- Ni4AlSi in Pmc21: ML-DFT (r2SCAN) interband imaginary permittivity ε″ at 1.25 eV 37
- La2CrCu3 in Pmm2: ML-DFT (r2SCAN) interband imaginary permittivity ε″ at 1.25 eV 36
- MnNi4Co4 in I4/mmm: ML-DFT (r2SCAN) interband imaginary permittivity ε″ at 1.25 eV 31
- Ca2AlGa3Ge4 in P-4m2: ML-DFT (r2SCAN) interband imaginary permittivity ε″ at 1.25 eV 14
- ScAl16Zn10Ga2Ni2 in P-42m: ML-DFT (r2SCAN) interband imaginary permittivity ε″ at 1.25 eV 43
- Ca3Mn2Rh4 in C2/m: ML-DFT (r2SCAN) interband imaginary permittivity ε″ at 1.25 eV 28
- Li5Zn9Cu2W2 in P63/mcm: ML-DFT (r2SCAN) interband imaginary permittivity ε″ at 1.25 eV 36
- Ca3Ni8Sb in R3m: ML-DFT (r2SCAN) interband imaginary permittivity ε″ at 1.25 eV 33
- PtNiRhSn in I-4m2: ML-DFT (r2SCAN) interband imaginary permittivity ε″ at 1.25 eV 29
- Nb2Se in C2/m: ML-DFT (r2SCAN) interband imaginary permittivity ε″ at 1.25 eV 33
- LaHfZrNi2Ge6 in P-3m1: ML-DFT (r2SCAN) interband imaginary permittivity ε″ at 1.25 eV 28
- Ge2CrPd in P4/mmm: ML-DFT (r2SCAN) interband imaginary permittivity ε″ at 1.25 eV 34
- Cr2GaSi in P4/mmm: ML-DFT (r2SCAN) interband imaginary permittivity ε″ at 1.25 eV 22
- CaRhW2 in P4/mmm: ML-DFT (r2SCAN) interband imaginary permittivity ε″ at 1.25 eV 28
- LaMg2Pb2 in I4/mmm: ML-DFT (r2SCAN) interband imaginary permittivity ε″ at 1.25 eV 22
- FeNiRhAu in F-43m: ML-DFT (r2SCAN) interband imaginary permittivity ε″ at 1.25 eV 37
- AlNi5 in C2/m: ML-DFT (r2SCAN) interband imaginary permittivity ε″ at 1.25 eV 36
- NbGa5Cu in P4/mmm: ML-DFT (r2SCAN) interband imaginary permittivity ε″ at 1.25 eV 35
- Sc3Cu4In2 in P6_3/mmc: ML-DFT (r2SCAN) interband imaginary permittivity ε″ at 1.25 eV 25
- TbB2Sb in R-3m: ML-DFT (r2SCAN) interband imaginary permittivity ε″ at 1.25 eV 19
- ScCo2Pd3O2 in P4_2/mmc: ML-DFT (r2SCAN) interband imaginary permittivity ε″ at 1.25 eV 20
- Ca3Pt7Mg2 in R-3m: ML-DFT (r2SCAN) interband imaginary permittivity ε″ at 1.25 eV 34
- V12RuGa3 in Pmmm: ML-DFT (r2SCAN) interband imaginary permittivity ε″ at 1.25 eV 50
- NiPt3 in Imm2: ML-DFT (r2SCAN) interband imaginary permittivity ε″ at 1.25 eV 41